Estimates for ideal, clean interfaces

| formula | method | remark | result |
|---|---|---|---|
| Cmc21 Bi2GeO5(100) on Fdd2 Au2O3(100) | estimated r²SCAN+rVV10 | - | work per unit area to separate the interface into two free surfaces 1.73 J/m² |
| Pna21 beryllium silicon nitride (010) covered by R-3c alumina(01-12) | estimated r²SCAN+rVV10 | - | work per unit area to separate the interface into two free surfaces 3.52 J/m² |
| Fm-3m lithium iodide (100) covered by I4/mmm diplatinum silicide (100) | estimated r²SCAN+rVV10 | this method failed a lab check: work of separation | work per unit area to separate the interface into two free surfaces 0.59 J/m² |
| R-3c calcium carbonate (0001) covered by P63/mmc AlTi4N3(0001) | estimated r²SCAN+rVV10 | this method failed a lab check: work of separation | work per unit area to separate the interface into two free surfaces 1.68 J/m² |
| P4/mmm TaRu(110) covered by I4/mmm indium(110) | estimated r²SCAN+rVV10 | - | work per unit area to separate the interface into two free surfaces 2.79 J/m² |
| P63/m Nb3Se4(10-10) covered by I4/m Nb5Se4(100) | estimated r²SCAN+rVV10 | - | work per unit area to separate the interface into two free surfaces 1.48 J/m² |
| cobalt aluminide (110)–La-terminated X1 oxyorthosilicate-structured lanthanum oxyorthosilicate (010) interface | estimated r²SCAN+rVV10 | this method failed a lab check: a work of adhesion's change between two substrates | reversible work per unit area to separate the interface into two free surfaces 1.16 J/m² |
| P21/c XeF3(10-1) covered by P-3m1 Ge2As2Te5(0001) | estimated r²SCAN+rVV10 | - | work per unit area to separate the interface into two free surfaces 0.78 J/m² |
| C2/m scandium disilicate (010) covered by Fm-3m aluminum(111) | estimated r²SCAN+rVV10 | this method failed a lab check: work of separation | work per unit area to separate the interface into two free surfaces 1.1 J/m² |
| P-3m1 Ta2C(01-11) on I-42m Cu2CdSiTe4(103) | estimated r²SCAN+rVV10 | this method failed a lab check: work of separation | work per unit area to separate the interface into two free surfaces 1.98 J/m² |
| Pnnm chromium tetraboride (100) covered by Im-3m lithium(110) | estimated r²SCAN+rVV10 | - | work per unit area to separate the interface into two free surfaces 3.62 J/m² |
| P63/mmc scandium monotelluride (10-10) covered by Pmmn TaNi3(010) | estimated r²SCAN+rVV10 | - | work per unit area to separate the interface into two free surfaces 2.26 J/m² |
| chromium(110)–rock salt-structured niobium carbide (110) interface | estimated r²SCAN+rVV10 | this method has passed no lab check, and failed one on pairs that react | reversible work per unit area to separate the interface into two free surfaces 4.35 J/m² |
| P63/mmc rhenium(0001) covered by P63/mcm Y5Si3(0001) | estimated r²SCAN+rVV10 | - | work per unit area to separate the interface into two free surfaces 3.52 J/m² |
| R-3m cadmium cyanamide (01-12) covered by Cmcm zirconium disilicide (001) | estimated r²SCAN+rVV10 | this method failed a lab check: work of separation | work per unit area to separate the interface into two free surfaces 1.19 J/m² |
| molybdenum(110)–alumina(11−20) (corundum type) interface | estimated r²SCAN+rVV10 | this method failed a lab check: a work of adhesion's change between two substrates | reversible work per unit area to separate the interface into two free surfaces 2.11 J/m² |